Crystal & Space group & Method & Reflectance (650 nm) [%] \\
\hline
CuPd$_{9}$Ni$_{2}$ & P4/mmm, no. 123 & ML-r2SCAN meta-GGA & 73.2 \\